| Crystal | Functional | Remark | W_sep [J m⁻²] |
|---|---|---|---|
| CoI2 (2L) | ML-r2SCAN+rVV10 | this method failed a lab check | 0.217 |
| VBr2 (2L) | ML-r2SCAN+rVV10 | this method failed a lab check | 0.205 |
| Sb5P2Te4 (2L) | ML-r2SCAN+rVV10 | this method failed a lab check | 0.356 |
| FeCl2 (2L) | ML-r2SCAN+rVV10 | this method failed a lab check | 0.207 |
| NbReSe4 (2L) | ML-r2SCAN+rVV10 | this method failed a lab check | 0.354 |
| Cd2Ga2Se5 (2L) | ML-r2SCAN+rVV10 | this method failed a lab check | 0.274 |
| AlTe2 (2L) | ML-r2SCAN+rVV10 | this method failed a lab check | 0.284 |
| TiOI2 (2L) | ML-r2SCAN+rVV10 | this method failed a lab check | 0.233 |
| LuOCl (2L) | ML-r2SCAN+rVV10 | this method failed a lab check | 0.295 |
| bilayer Mg2Al2Te5 | ML-r2SCAN+rVV10 | this method failed a lab check | 0.227 |
| TiTeSe (2L) | ML-r2SCAN+rVV10 | this method failed a lab check | 0.331 |
| MnSb2S4 (2L) | ML-r2SCAN+rVV10 | this method failed a lab check | 0.329 |
| AlGeTe (2L) | ML-r2SCAN+rVV10 | this method failed a lab check | 0.241 |
| TaFeTe3 (2L) | ML-r2SCAN+rVV10 | this method failed a lab check | 0.334 |
| Sr2CuO2Br2 (2L) | ML-r2SCAN+rVV10 | this method failed a lab check | 0.297 |
| PdO2 (2L) | ML-r2SCAN+rVV10 | this method failed a lab check | 0.384 |
| bilayer CrSiTe3 | ML-r2SCAN+rVV10 | this method failed a lab check | 0.274 |
| KGa3H3O3 (2L) | ML-r2SCAN+rVV10 | this method failed a lab check | 0.295 |
| bilayer NbIrSe4 | ML-r2SCAN+rVV10 | this method failed a lab check | 0.352 |
| ThS3 (2L) | ML-r2SCAN+rVV10 | this method failed a lab check | 0.279 |
| Ir3Se4I (2L) | ML-r2SCAN+rVV10 | this method failed a lab check | 0.394 |
| bilayer Td-BiI2 | ML-r2SCAN+rVV10 | this method failed a lab check | 0.194 |
| MgTl2Se4 (2L) | ML-r2SCAN+rVV10 | this method failed a lab check | 0.275 |
| GaTaTe (2L) | ML-r2SCAN+rVV10 | this method failed a lab check | 0.383 |
| bilayer CrOBr | ML-r2SCAN+rVV10 | this method failed a lab check | 0.251 |
| GaTe bilayer (space group No. 194) | ML-r2SCAN+rVV10 | this method failed a lab check | 0.232 |
| CdC2N2S2 (2L) | ML-r2SCAN+rVV10 | this method failed a lab check | 0.221 |
| bilayer NbReTe4 | ML-r2SCAN+rVV10 | this method failed a lab check | 0.347 |
| ZrNI bilayer (space group No. 59) | ML-r2SCAN+rVV10 | this method failed a lab check | 0.261 |
| bilayer NiTe | ML-r2SCAN+rVV10 | this method failed a lab check | 0.607 |
| Sr2FeO3I (2L) | ML-r2SCAN+rVV10 | this method failed a lab check | 0.295 |
| Mg2Tl2Se5 (2L) | ML-r2SCAN+rVV10 | this method failed a lab check | 0.284 |